Neural-network predictions for materials that may not exist (not first-principles results):

Formula, Symmetry, Method, Mean acoustic wave velocity [km s⁻¹]
Li8Ti12B32F, P-6m2, ML-r2SCAN, 6.02
Rb₂SrCr₂O₈, R3̄m, ML-r2SCAN, 2.40
HfZrRuRh, F4̄3m, ML-r2SCAN, 2.19
SiZn₃, P6₃/mmc, ML-r2SCAN, 2.39